Crystal; Space group; Method; Electronic permittivity
silicon monoselenide; P2/c; ML-r²SCANh; 6.9